formula; theory; remark; φ_Bn [eV]
rhombohedral MoB2(10-14)/cubic BN(110) stack; ML-r2SCAN+rVV10 with HSE06 band edges; this method failed a lab check; 3.03
α-Ta(110)/cubic KHgF3(110) stack; ML-r2SCAN+rVV10 with HSE06 band edges; this method failed a lab check; 0.00
P6/mmm HfB2(0001) on P63/mmc MoS2(0001), fit 2; ML-r2SCAN+rVV10 with HSE06 band edges; this method failed a lab check; 0.64
A15 Nb3Te(100)/cubic SnF3(100) stack; ML-r2SCAN+rVV10 with HSE06 band edges; this method failed a lab check; 1.03
B32 LiGa(110)/orthorhombic Rb2S5(001) stack; ML-r2SCAN+rVV10 with HSE06 band edges; this method failed a lab check; 1.13
TaN(10-11) [P-6m2]/cubic Ge(110) stack; ML-r2SCAN+rVV10 with HSE06 band edges; this method failed a lab check; 0.73
P63/mmc Mo2GaC(10-10) on I4/mmm Bi2O2Se(101); ML-r2SCAN+rVV10 with HSE06 band edges; this method failed a lab check; -0.51
Fm-3m Au(100) on R-3m Bi2Te2S(0001); ML-r2SCAN+rVV10 with HSE06 band edges; this method failed a lab check; -0.68
tetragonal HfSiS(001)/rhombohedral KBrO3(11-20) stack; ML-r2SCAN+rVV10 with HSE06 band edges; this method failed a lab check; 1.13
Im-3m Ta(110) on Pnma GeSe(100); ML-r2SCAN+rVV10 with HSE06 band edges; this method failed a lab check; 0.38
rhombohedral As(0001)/hexagonal CrSi2(10-10) stack; ML-r2SCAN+rVV10 with HSE06 band edges; this method failed a lab check; 0.99
cubic TmAu(110)/cubic Rb2Se(111) stack; ML-r2SCAN+rVV10 with HSE06 band edges; "this method failed a lab check; 4f levels left out"; 0.02
hexagonal NbSi2(10-10)/K2NiF4-type Ba2ZrS4(001) stack; ML-r2SCAN+rVV10 with HSE06 band edges; this method failed a lab check; -0.65
hexagonal TaB2(10-12)/wurtzite-stannite Cu2CdSiS4(010) stack; ML-r2SCAN+rVV10 with HSE06 band edges; this method failed a lab check; 1.07
cubic LaRh2(110)/tetragonal ThOS(001) stack; ML-r2SCAN+rVV10 with HSE06 band edges; this method failed a lab check; -0.14
Pm-3m ErMg(100) on Cmc21 Ag2GeS3(100); ML-r2SCAN+rVV10 with HSE06 band edges; "this method failed a lab check; 4f levels left out"; 0.42
P-6m2 WC(10-10) on I41/a CaZnF4(001); ML-r2SCAN+rVV10 with HSE06 band edges; this method failed a lab check; 3.11
CsCl-type PrMg(100)/sillenite-type Bi12SiO20(100) stack; ML-r2SCAN+rVV10 with HSE06 band edges; "this method failed a lab check; 4f levels left out"; 0.53
tetragonal Zr2Ni(110)/orthorhombic Ca3VN3(010) stack; ML-r2SCAN+rVV10 with HSE06 band edges; this method failed a lab check; 0.41
cubic LaRh2(111)/apatite Ca5P3O12F(0001) stack; ML-r2SCAN+rVV10 with HSE06 band edges; this method failed a lab check; 2.55
cubic MgAu(100)/NaCl-type TbN(100) stack; ML-r2SCAN+rVV10 with HSE06 band edges; "this method failed a lab check; 4f levels left out"; -0.16
Fm-3m Ag(111) on Fd-3m La2Zr2O7(110); ML-r2SCAN+rVV10 with HSE06 band edges; this method failed a lab check; 2.28
tetragonal Pt3Ge(101)/orthorhombic AlGaN2(100) [wurtzite (11-20)] stack; ML-r2SCAN+rVV10 with HSE06 band edges; this method failed a lab check; 2.33
cubic ScAl3(110)/trigonal SrMg2Sb2(0001) stack; ML-r2SCAN+rVV10 with HSE06 band edges; this method failed a lab check; 0.50